Estimated by a model fitted to DFT

Ni$_{2}$B(211)/α-W(110) junction / ML-r2SCAN+rVV10 / W$_{sep}$: 5.19 J/m^2